# Learned estimates of DFT results for possibly hypothetical materials (not simulated directly)

formula & symmetry & case & theory & remark & result \\
\hline
monoclinic LiMgN & P2_1/c, monoclinic & V_{N} & ML-DD-RSH-CAM & further charges may be stable & transition level above valence band (+1/0) 3.60 eV \\
tetragonal Ti5Zn2Sn & I4/mmm, tetragonal & - & ML-r2SCAN meta-GGA & - & formation energy -0.26 eV/atom \\
AlInAs2(100) [P-4m2] [zincblende (110)]/BiGaO3(010) [Pcca] & - & - & ML-r2SCAN+rVV10 with HSE06 band edges & - & valence offset (film less substrate) 1.65 eV \\
trigonal TiGePoO6 & P312, trigonal & neutral V_{O}, O-rich & ML-r2SCAN meta-GGA & - & formation energy 3.63 eV \\
orthorhombic La3NiSn7 & Amm2, orthorhombic & - & ML-r2SCAN meta-GGA & - & bulk modulus 62 GPa \\
CuGaTe2(103) [I-42d] covered by Cr(100) [Im-3m] & - & - & ML-r2SCAN+rVV10 & this method failed a lab check & work of separation 1.86 J/m² \\
monoclinic Na3Pr2YO6 & C2/m, monoclinic & - & ML-r2SCAN+rVV10 & - & mean electron effective mass 0.76 m_e \\
Sr3LaAg4 & P4/mmm & - & ML-r2SCAN meta-GGA & - & plasma frequency 4.23 eV \\
rhombohedral CaTbN2 & R-3m, rhombohedral & neutral V_{N}, N-rich & ML-r2SCAN meta-GGA & - & formation energy -0.36 eV \\
Cu2Te2SeS4 & Pna21 & (100) surface & ML-r2SCAN+rVV10 & - & ionization energy 5.03 eV \\
triclinic Zn2GeIrBr7 & P-1, triclinic & - & ML-r2SCAN meta-GGA & - & predicted band gap 2.04 eV \\
orthorhombic Ca2LuO4 & Pbam, orthorhombic & Lu–Ca antisite pair, charge: 0 & ML-r2SCAN meta-GGA & - & energy to exchange two nearby atoms 0.64 eV \\
BAs(110) with a Ta2Ni overlayer & - & - & ML-r2SCAN meta-GGA & - & interface energy 1.10 J/m² \\
rhombohedral Zn6Ga & R-3, rhombohedral & - & ML-r2SCAN meta-GGA & - & plasma frequency 8.31 eV \\
SrTaOF5 & Pmmn & - & ML-r2SCAN meta-GGA & - & bulk modulus 62 GPa \\
trigonal ZnGa4Se5 & P-3m1, trigonal & - & ML-r2SCAN+rVV10 & without LO-TO splitting & highest zone-center phonon frequency 314 cm-1 \\